Surrogate-model predictions

Compound & Symmetry & Case & Method & Result \\
\hline
3C-SiC & F-43m & Ge on Si's site next to Lu on C's site & surrogate hybrid DFT (HSE06) & E$_{bind}$ (energy cost of separating the pair) for ($\mathrm{Ge_{Si}}$-$\mathrm{Lu_{C}}$)$^{2+}$ formed from $\mathrm{Ge_{Si}}^{0}$ + $\mathrm{Lu_{C}}^{2+}$ 0.29 eV \\
monoclinic hafnium dioxide & - & vacant hafnium site complexed with indium on the hafnium site & ML-estimated hybrid DFT (HSE06) & E$_{bind}$ (energy cost of separating the pair) for ($\mathrm{In_{Hf}}$-$\mathrm{Va_{Hf}}$)$^{5-}$ formed from $\mathrm{In_{Hf}}^{-}$ + $\mathrm{Va_{Hf}}^{4-}$ -0.66 eV \\